Surrogate-model predictions

Fm-3m ThSe(100) on F-43m BAs(110)
functional: ML-predicted r2SCAN+rVV10
remark: this method failed a lab check: work of separation
work per unit area to separate the interface into two free surfaces: 1.57 J m-2

ZrRh3(110)/Na2Se(110) interface
functional: ML-predicted r2SCAN+rVV10
remark: this method failed a lab check: work of separation
work per unit area to separate the interface into two free surfaces: 1.35 J m-2

Cmcm BaPd(010) on Cmcm ScGe(111)
functional: ML-predicted r2SCAN+rVV10
work per unit area to separate the interface into two free surfaces: 0.98 J m-2

P-62m Pt2Ge(10-10) on R-3c AlF3(0001)
functional: ML-predicted r2SCAN+rVV10
remark: this method failed a lab check: work of separation
work per unit area to separate the interface into two free surfaces: 0.4 J m-2

La(001) in contact with rock salt-type SrO(110)
functional: ML-predicted r2SCAN+rVV10
remark: this method failed a lab check: a work of adhesion's change between two substrates
reversible work per unit area to separate the interface into two free surfaces: 1.51 J m-2

Co2Si(001)/ferroelectric orthorhombic HfO2(210) interface
functional: ML-predicted r2SCAN+rVV10
remark: this method failed a lab check: work of separation
work per unit area to separate the interface into two free surfaces: 1.48 J m-2

Ti5Si4(001)/Nb5Se4(100) interface
functional: ML-predicted r2SCAN+rVV10
work per unit area to separate the interface into two free surfaces: 1.8 J m-2

Zr9S2(101)/Li(110) interface
functional: ML-predicted r2SCAN+rVV10
work per unit area to separate the interface into two free surfaces: 1.77 J m-2